At the ML-r²SCAN+U shifted to the HSE06 gap level, monoclinic MnPaCrO6 (space group No. 15) shows a predicted onset above band gap of 0.13 eV.
According to ML-r²SCAN shifted to the HSE06 gap, LaHoS2F2 (space group P4mm) (remark: 4f levels left out) has a predicted onset above band gap of 0.62 eV.
According to ML-r²SCAN+rVV10 shifted to the HSE06 gap, monoclinic HoMgHgS3 (space group No. 12) (remark: 4f levels left out) has a predicted onset above band gap of 0.38 eV.
According to ML-r²SCAN shifted to the HSE06 gap, K3DySi2O7 (space group P63/mcm) (remark: 4f levels left out) has a predicted onset above band gap of 1.05 eV.
At the ML-r²SCAN+rVV10 shifted to the HSE06 gap level, triclinic Si6H16F2N2O6SU (space group No. 2) shows a predicted onset above band gap of 0.17 eV.
At the ML-r²SCAN+rVV10 shifted to the HSE06 gap level, monoclinic O14H14Cl2Sn (space group No. 15) shows a predicted onset above band gap of 0.57 eV.
At the ML-r²SCAN+rVV10 shifted to the HSE06 gap level, Rb2HfS4 (space group Pbca) shows a predicted onset above band gap of 0.10 eV.
At the ML-r²SCAN+U shifted to the HSE06 gap level, MgV2O2F6 (space group C2) shows a predicted onset above band gap of 0.09 eV.
At the ML-r²SCAN shifted to the HSE06 gap level, orthorhombic Ag2GeO4 (space group No. 70) shows a predicted onset above band gap of 0.10 eV.
At the ML-r²SCAN shifted to the HSE06 gap level, monoclinic Ta2In4Sb4RuO19 (space group No. 5) shows a predicted onset above band gap of 0.17 eV.
At the ML-r²SCAN shifted to the HSE06 gap level, monoclinic CsCoAc2O8 (space group No. 12) shows a predicted onset above band gap of 0.13 eV.
At the ML-r²SCAN+rVV10 shifted to the HSE06 gap level, monoclinic Ca3SnI8 (space group No. 5) shows a predicted onset above band gap of 0.13 eV.
According to ML-r²SCAN shifted to the HSE06 gap, As2Zn2O7 (space group Fd-3m) has a predicted onset above band gap of 1.02 eV.
According to ML-r²SCAN shifted to the HSE06 gap, cubic Tl2KAgF6 (space group No. 225) has a predicted onset above band gap of 0.16 eV.
At the ML-r²SCAN shifted to the HSE06 gap level, hexagonal La(ClO4)3 (space group No. 176) shows a predicted onset above band gap of 0.06 eV.
At the ML-r²SCAN+rVV10 shifted to the HSE06 gap level, LaS2Cl2 (space group P-1) shows a predicted onset above band gap of 0.15 eV.